Surrogate-model predictions

compound, functional, remark, result
La2BiO2 (101) (I4/mmm) grown on BaCl2 (001) (Pnma), estimated r²SCAN+rVV10, this method failed a lab check: work of separation, ideal work of separation (W_sep) 0.63 J/m2
SrY2O4 (001) (Pnma) grown on Sr2Ta2O7 (010) (Cmcm), estimated r²SCAN+rVV10, -, ideal work of separation (W_sep) 0.88 J/m2
TiTc (110) (Pm-3m) grown on Nb3B2 (100) (P4/mbm), estimated r²SCAN+rVV10, -, ideal work of separation (W_sep) 4.92 J/m2
SrCaSn (100) (Pnma) grown on ZnGeN2 (100) (Pna21), estimated r²SCAN+rVV10, -, ideal work of separation (W_sep) 1.83 J/m2
Co (10-10) (P63/mmc) grown on WSi2 (101) (I4/mmm), estimated r²SCAN+rVV10, -, ideal work of separation (W_sep) 4.12 J/m2
Ta2N (11-2-1) (P-31m) grown on TaRu (110) (P4/mmm), estimated r²SCAN+rVV10, -, ideal work of separation (W_sep) 4.62 J/m2
V3B4 (110) (Immm) grown on PtSb (10-11) (P63/mmc), estimated r²SCAN+rVV10, -, ideal work of separation (W_sep) 3.26 J/m2
Cmcm Pd3Te2(010) on Fm-3m Ag(110), estimated r²SCAN+rVV10, -, ideal work of separation (W_sep) 1.94 J/m2
Tc (10-11) (P63/mmc) grown on Cu2HgSiSe4 (010) (Pmn21), estimated r²SCAN+rVV10, this method failed a lab check: work of separation, ideal work of separation (W_sep) 2.19 J/m2
Ti3AlC (100) (Pm-3m) grown on Ca3PN (100) (Pm-3m), estimated r²SCAN+rVV10, this method failed a lab check: work of separation, ideal work of separation (W_sep) 1.61 J/m2
AcH2 (111) (Fm-3m) grown on LiCl (100) (Fm-3m), estimated r²SCAN+rVV10, this method failed a lab check: work of separation, ideal work of separation (W_sep) 0.54 J/m2
Pnma SrRuO3(100) on P63/mmc Ta3AlC2(0001), estimated r²SCAN+rVV10, -, ideal work of separation (W_sep) 3.48 J/m2
I4/m Nb4N5(001) on Fm-3m RbCl(110), estimated r²SCAN+rVV10, this method failed a lab check: work of separation, ideal work of separation (W_sep) 0.58 J/m2
P63/mmc TlInS2(0001) on P63/mmc MoSe2(0001), estimated r²SCAN+rVV10, -, ideal work of separation (W_sep) 0.23 J/m2
ZrSe3 (001) (P21/m) grown on CuGaS2 (110) (I-42d), estimated r²SCAN+rVV10, -, ideal work of separation (W_sep) 0.39 J/m2
Hf5Te4 (100) (I4/m) grown on Si (110) (Fd-3m), estimated r²SCAN+rVV10, this method failed a lab check: work of separation, ideal work of separation (W_sep) 1.54 J/m2
C-terminated Ti3AlC (001) (antiperovskite type) with a Nb (110) overlayer, estimated r²SCAN+rVV10, "this method has passed no lab check, and failed one on pairs that react", separation work 3.89 J/m2
LiF (100) (Fm-3m) grown on RuSe2 (100) (Pa-3), estimated r²SCAN+rVV10, -, ideal work of separation (W_sep) 0.28 J/m2
Sn (101) (I41/amd) grown on Ca2SnO4 (010) (Pbam), estimated r²SCAN+rVV10, this method failed a lab check: work of separation, ideal work of separation (W_sep) 1.26 J/m2
Ra (100) (Im-3m) grown on NiAl (110) (Pm-3m), estimated r²SCAN+rVV10, -, ideal work of separation (W_sep) 1.25 J/m2
NbN (001) (rock salt type) with a Sr (111) overlayer, estimated r²SCAN+rVV10, "this method has passed no lab check, and failed one on pairs that react", separation work 1.19 J/m2
Hf2Si (001) (I4/mcm) grown on Ta2Se (001) (P4/nmm), estimated r²SCAN+rVV10, -, ideal work of separation (W_sep) 2.05 J/m2
Ta5N6 (10-10) (P63/mcm) grown on InPO4 (011) (Cmcm), estimated r²SCAN+rVV10, this method failed a lab check: work of separation, ideal work of separation (W_sep) 2.66 J/m2
Al (100) (Fm-3m) grown on TaNi2 (112) (I4/mmm), estimated r²SCAN+rVV10, -, ideal work of separation (W_sep) 4.59 J/m2